Surrogate-model predictions

θ-Al2O3, As_O + V_O complex in the +1 charge state; ML-r2SCAN; migration barrier 2.88 eV
diamond, Hf on C's site next to Mg on C's site; ML-predicted HSE06; binding energy with pair and constituents neutral 5.04 eV
wurtzite AlN, Co on interstitial sites [+2]; ML-predicted HSE06; energy barrier for diffusion (excluding formation) 1.68 eV
wurtzite GaN, Li on Ga's site next to P on Ga's site; surrogate HSE06; pair binding energy at total charge 0 2.12 eV
4H-SiC, Bi_C + V_C complex with charge -2; ML-predicted r2SCAN; migration barrier 4.23 eV
monoclinic HfO2, As substituting for O paired with a Ni_i interstitial; ML-HSE06; binding energy (attraction positive) for As_O(+1) + Ni_i(+1) → As_O–Ni_i(+2) 0.85 eV
crystalline InGaZnO4, with Ga and Zn ordered in rows, Be_Zn-N_O pair; ML-HSE06; pair binding energy (Be_Zn(+1) + N_O(+4) → Be_Zn–N_O(+5)) 0.87 eV
HfZrO4 in Pc, La on Hf's site next to interstitial O, an ordered alloy; ML-predicted HSE06; binding energy (attraction positive) for La_Hf(-1) + O_i(0) → La_Hf–O_i(-1) 0.45 eV
zinc-blende CdTe, complex of As at a site normally held by Cd and Al at a site normally held by Cd at nearest-neighbour separation; surrogate HSE06; binding energy (positive if they attract) (Al_Cd(+1) + As_Cd(-1) → Al_Cd–As_Cd(0)) 0.47 eV
SiGe, ordered as zinc blende (the real alloy is random), Hf on Ge's site next to N on Ge's site; estimated HSE06; fixed-charge binding energy (q = -1) 0.71 eV
α-quartz SiO2 in P3221, Sc_Si substitution beside As at a Si site; surrogate HSE06; defect-pair binding energy for As_Si(+1) + Sc_Si(-1) → As_Si–Sc_Si(0) 1.41 eV
TiO2 in P42/mnm, vacancy-mediated barium diffusion, rutile, on Ti's site, paired with a vacancy of Ti, charge -6; estimated HSE06; migration barrier 2.2 eV
ZnTe in F-43m, Ga in interstitial configuration in charge state +1, zinc-blende; ML-r2SCAN; migration barrier 1 eV
zinc-blende GaP in F-43m, vacant Ga site adjacent to one K atom in place of a host Ga atom; estimated HSE06; binding energy associated with K_Ga(-2) + v_Ga(-2) → K_Ga–v_Ga(-4) -0.09 eV
β-Si3N4 in P63/m, Na_Si-O_N pair; ML-predicted HSE06; charge-neutral pair binding energy 5.52 eV
germanium, nearest-neighbour pair of Be at a site normally held by Ge and a single H interstitial; ML-predicted HSE06; binding energy of the -1 complex 1.12 eV